# Predictions of a model fitted to DFT (not first-principles results)

Crystal & Symmetry & Theory & Remark & Result \\
\hline
amorphous B30Bi27Si23Zr20 oxynitride with 40% N & - & ML-r2SCAN with HSE06's shift & a learned potential made the glass; this method failed a lab check & n at 633 nm 2.17 \\
TiNi15Si24 & P3m1 & ML-r2SCAN & - & visible light transmission (VLT) through a 10 nm film 23 % \\
perovskite lanthanum rhodium oxide & - & ML-r2SCAN shifted to the HSE06 gap & - & n_c(589 nm) 3.2 \\
Sn2Y(112) surface & I41/amd & ML-r2SCAN & - & mean of the two principal surface stresses (tension positive) 1.2 N/m \\
ScTiNbO6 & P42nm & ML-r2SCAN & - & magnitude of the piezoelectric charge constant under hydrostatic pressure 1.6 pC/N \\
ordered Sr2Br2.5Cl0.5 & C2/m & ML-r2SCAN+rVV10 & - & lowest bulk plasmon energy 2 eV \\
amorphous Ta68H32 (density 2.050 g/cm³) & - & ML-r2SCAN with HSE06's shift & a learned potential made the glass; this method failed a lab check & n at 633 nm 2.61 \\
In9Ni2Sb & P4/mmm & ML-r2SCAN & - & interband imaginary permittivity ε″ at 0.5 eV 145 \\